β-(AlxGa1−x)2O3 (x = 0.375)/β-(AlxGa1−x)2O3 (x = 0.75) heterojunction, coherently strained to (−201)-oriented β-Ga2O3 / an ML model of a dielectric-dependent hybrid + SOC (remark: this method failed a lab check) / ΔEc (β-Al1.5Ga0.5O3 relative to β-Al0.75Ga1.25O3) 0.63 eV
(001) monoclinic Sr2GeO4 surface (P21/c), from the bulk band edges / ML-r2SCAN / IP 4.72 eV
(110) orthorhombic Rb2VCl6 surface (Immm), from the bulk band edges / ML-HSE06 / IP 7.53 eV
Li2MgSiO2Se2 (C2) / ML-r²SCAN+rVV10 / G 23.7 GPa
monoclinic Na2Cd2SeO6 (C2/m) / ML-HSE06 / predicted E_gap 3.03 eV
monoclinic Be2NbV3F24 (P21) / ML-r²SCAN+U (remark: without LO-TO splitting) / top zone-centre optical mode 1003 cm⁻¹
tantalum nitride/InGaP2(110) interface / ML-r2SCAN / interface energy E_int -0.25 J/m2
amorphous Ga10Si18Sb16Se56 / an ML model of a learned potential / density 4.16 g cm⁻³